Learned estimates of DFT results for materials that may not exist (not simulated directly)

We ran ML-r2SCAN meta-GGA on RaNdCuO<sub>2</sub>(BO<sub>3</sub>) [P4bm] (300 K) and found that its isotopically pure lattice thermal conductivity is 3.12 W/m·K.
We ran ML-r2SCAN meta-GGA on NbVIr<sub>2</sub>Ge<sub>2</sub> [Pm] and found that its estimated E<sub>g</sub> is 0.56 eV.
We ran ML-r2SCAN meta-GGA on a PuOsSi(100) slab [Pnma] and found that its vacuum work function is 2.71 eV.
We ran ML-r2SCAN+rVV10 on Co (0001)/ZnF<sub>2</sub> (110) (remark: this method failed a lab check) and found that its separation work is 0.79 J/m2.